Properties predicted by machine learning for real and hypothetical materials (not simulated directly)

We ran ML-r2SCAN on Zr4In3 [P63/m, #176] and found that its plasma frequency is 2.37 eV.
When Ca2Au5Al2 [P4/mmm] is calculated with ML-r2SCAN, the plasma frequency is 5.80 eV.
We ran ML-r2SCAN on MoAg2Zn5 [I4/mmm, #139] and found that its plasma frequency is 4.38 eV.
When SrNb2Al20 [Fd-3m, #227] is calculated with ML-r2SCAN, the plasma frequency is 2.73 eV.
When YNi4Sn6 [Fmm2, #42] is calculated with ML-r2SCAN, the plasma frequency is 3.57 eV.
When Ba3LaY2Te6 [C2/m] is calculated with ML-r2SCAN+rVV10, the plasma frequency is 3.41 eV.
We ran ML-r2SCAN on La5Pd [C2/m, #12] and found that its plasma frequency is 2.94 eV.
When SrNi2Ga5 [Immm, #71] is calculated with ML-r2SCAN, the plasma frequency is 4.94 eV.
We ran ML-r2SCAN on Mg5In3Ga12Rh [P63/mmc, #194] and found that its plasma frequency is 4.76 eV.
When NiCu3Al4 [P4/mmm] is calculated with ML-r2SCAN, the plasma frequency is 6.12 eV.
When PaCa2Se3 [Immm, #71] is calculated with ML-r2SCAN, the plasma frequency is 2.46 eV.
When Ti3Nb9Zn6Cu2C16 [P1, #1] is calculated with ML-r2SCAN, from the Fermi surface, the mean plasma frequency is 2.72 eV.